Estimates from a network trained on simulations for materials that may not exist

| Compound | Space group | System | Functional | Remark | Result |
|---|---|---|---|---|---|
| FeB4 on SiGe(110) | - | - | ML-r2SCAN with HSE06 band edges | this method failed a lab check | ΦBn 0.6 eV |
| Co(H3AsO4)2(H2AsO4)2 | P-1, No. 2 | - | ML-r2SCAN+U+rVV10 | - | shear modulus 20 GPa |
| HfSn9O20 | C2/m, No. 12 | - | ML-r²SCAN | - | high-frequency dielectric constant 4.1 |
| In0.3125Ga0.6875As0.375P0.625/In0.1875Ga0.8125As0.75Sb0.25 heterojunction, strained to GaAs (110) | - | - | ML-HSE06 with spin–orbit coupling | this method failed a lab check | hole barrier from the first layer into the second layer -0.7 eV |
| ZnCa2MgSe4 | Cmcm, No. 63 | - | ML-r2SCAN+rVV10 | - | heat of formation -1.7 eV atom⁻¹ |
| a-HfSiZrOx (Hf:Si:Zr = 70:16:14) | - | - | ML-r²SCAN | a learned potential made the glass | static dielectric constant 17 |
| Sc4Pd3Al | Im-3m, No. 229 | neutral aluminum-site vacancy (V_Al), Al-rich | ML-r²SCAN | - | defect formation energy 1.6 eV |
| HfIr3/InGaP2 (001) Schottky junction | - | - | ML-r2SCAN with HSE06 band edges | this method failed a lab check | ΦBn 0.7 eV |
| LaS4In | F-43m, No. 216 | - | ML-HSE06 | - | predicted energy band gap 1.8 eV |
| a-Al0.68Y0.17Si0.15Ox | - | - | ML-r²SCAN | a learned potential made the glass | formation energy -3.2 eV atom⁻¹ |
| InAl2P3 | Cc, No. 9 | Al–In antisite pair, charge: 0 | ML-r²SCAN | - | ΔE for site exchange of a nearby atom pair 0.0 eV |
| Ni3AlSn4 | Cmce, No. 64 | (130) surface plane | ML-r²SCAN | - | vacuum work function 4.4 eV |
| Pnma MoO3 (100) contacted by Fm-3m ScSb (100) | - | - | ML-r2SCAN+rVV10 with HSE06 band edges | this method failed a lab check | ΦBn 0.2 eV |
| Cr6Fe5Ir6 | Fm-3m | (100) surface | ML-r²SCAN | - | adsorption energy E_ads of H at the r2SCAN level -0.8 eV |
| Ni2B/Si (110) Schottky junction | - | - | ML-r2SCAN with HSE06 band edges | this method failed a lab check | ΦBn 0.5 eV |
| Ca2YNbO6 | Pc | (210) surface, from the bulk band edges | ML-r²SCAN | - | ionization energy 6.4 eV |